Neural-network predictions for known or invented materials

Within ML-r2SCAN, against HSE06's band edges, Co_C in RbScAl4CTeSe5 [Cm] is found to have an energy separation between the deepest defect level and the nearest band edge of 0.72 eV.